| compound | space group | system | functional | remark | transition level above valence band (+1/0) [eV] |
|---|---|---|---|---|---|
| Li2O2 | C2/m | interstitial H | ML-HSE06 | further charges may be stable | 0.62 |
| Y₂BaSi₃O₁₀ | P1̄, triclinic | silicon vacancy (VSi) | ML-r2SCAN with HSE06 band edges | further charges may be stable | 1.72 |
| Cu₃Sm₃Sb₄ | I4̄3d, cubic | copper self-interstitial (Cuᵢ) | ML-HSE06 | further charges may be stable; 4f levels left out | 0.58 |
| HfZr3O8 | P1 | Ga on Hf's site | ML-r2SCAN with HSE06 band edges | further charges may be stable | 0.79 |
| Ba(PF6)2 | P1 | F vacancy | ML-r2SCAN+rVV10 with HSE06 band edges | further charges may be stable | 5.44 |
| C24H22ClNO3 | P1 | O vacancy | ML-HSE06 | further charges may be stable | 0.53 |
| SnBeCu₂Se₄ | I4̄, tetragonal | antimony substitutional on tin (SbSn) | ML-r2SCAN with HSE06 band edges | further charges may be stable | 0.59 |
| Li4PtO4 | P-1 | N on O's site | ML-r2SCAN with HSE06 band edges | further charges may be stable | 0.47 |
| Mg₄TeSe₃ | Pmm2, orthorhombic | tellurium-on-magnesium antisite (TeMg) | ML-DD-RSH-CAM | further charges may be stable | 1.29 |
| La2Gd3F15 | P2/c | F vacancy | ML-HSE06 | further charges may be stable | 7.35 |
| Sr₄GeTe₂ | I4̄2d, tetragonal | titanium substitutional on strontium (TiSr) | ML-HSE06 | further charges may be stable | 0.58 |
| InLiK₂As₂ | Cmce, orthorhombic | tin substitutional on indium (SnIn) | ML-r2SCAN+rVV10 with HSE06 band edges | further charges may be stable | 1.34 |